C on O's site in CsOH (space group Pnma) was studied in ML-r²SCAN with HSE06 band edges (remark: further charges may be stable), where its (0/1-) defect level above the top of the valence band equals 4.26 eV.
A vanadium-for-Hf substitution in monoclinic HfMo$_{2}$O$_{8}$ (space group C2/c, no. 15) was studied in ML-DFT-HSE06 (remark: further charges may be stable), where its (0/1-) defect level above the top of the valence band equals 2.47 eV.
Ni$_\text{Zr}$ in orthorhombic Ga$_{2}$O$_{5}$Zr (space group Cmcm, no. 63) was studied in ML-DD-RSH-CAM (remark: further charges may be stable), where its (0/1-) defect level above the top of the valence band equals 2.29 eV.
Within ML-DD-RSH-CAM, Va$_\text{As}$ in cubic Al$_{3}$As$_{4}$In (space group P$\bar{4}$3m, no. 215) (remark: further charges may be stable) is found to have a (0/1-) defect level above the top of the valence band of 1.47 eV.
Within ML-DD-RSH-CAM, C$_\text{O}$ in orthorhombic Cs$_{3}$IO$_{5}$ (space group Cmcm, no. 63) (remark: further charges may be stable) is found to have a (0/1-) defect level above the top of the valence band of 5.17 eV.
F$_\text{i}$ in monoclinic AgF$_{6}$Rb$_{2}$Y (space group P2$_{1}$/c, no. 14) was studied in ML-DD-RSH-CAM (remark: further charges may be stable), where its (0/1-) defect level above the top of the valence band equals 3.18 eV.
Ru$_\text{O}$ in orthorhombic GaNO$_{2}$Zn$_{2}$ (space group Cmc2$_{1}$, no. 36) was studied in ML-DFT-HSE06 (remark: further charges may be stable), where its (0/1-) defect level above the top of the valence band equals 2.13 eV.
Within ML-DFT-HSE06, Ge$_\text{As}$ in monoclinic As$_{2}$La (space group P2$_{1}$/c, no. 14) (remark: further charges may be stable) is found to have a (0/1-) defect level above the top of the valence band of 0.14 eV.
Within ML-r²SCAN+rVV10 with HSE06 band edges, O$_\text{N}$ in monoclinic N$_{2}$PtS$_{2}$ (space group C2/m, no. 12) (remark: further charges may be stable) is found to have a (0/1-) defect level above the top of the valence band of 1.87 eV.
N on Se's site in Cu2CdSnSe2S2 (space group C2) was studied in ML-r²SCAN with HSE06 band edges (remark: further charges may be stable), where its (0/1-) defect level above the top of the valence band equals 0.11 eV.
N$_\text{O}$ in monoclinic Al$_{2}$Ca$_{4}$O$_{11}$Si$_{2}$ (space group C2, no. 5) was studied in ML-DD-RSH-CAM (remark: further charges may be stable), where its (0/1-) defect level above the top of the valence band equals 2.99 eV.
Bi$_\text{Se}$ in orthorhombic PtSeSn (space group Pca2$_{1}$, no. 29) was studied in ML-r²SCAN with HSE06 band edges (remark: further charges may be stable), where its (0/1-) defect level above the top of the valence band equals 0.04 eV.